Estimated by a model fitted to DFT

4H-SiC in P63mc, Au on C's site next to interstitial Cr by surrogate HSE06 -> binding energy of the complex ((Au_C–Cr_i) (q = -2) formed from Au_C (q = -2) + Cr_i (q = 0), > 0 is attractive) 2.09 eV
hexagonal gallium nitride, zirconium dopant on a gallium site adjacent to a boron dopant on a gallium site by ML-estimated HSE06 -> binding energy of the complex (neutral pair from neutral constituents, > 0 is attractive) 0.16 eV
wurtzite aluminum nitride, tantalum dopant on an aluminum site adjacent to a tin dopant on an aluminum site by ML-predicted HSE06 -> binding energy of the complex (E_F = E_v + E_g/2, > 0 is attractive) -1.05 eV
HfO2 in Pca21, Mo on Hf's site next to Si on Hf's site by ML-predicted HSE06 -> binding energy of the complex ((Mo_Hf–Si_Hf) (q = +1) formed from Mo_Hf (q = +1) + Si_Hf (q = 0), > 0 is attractive) 0.4 eV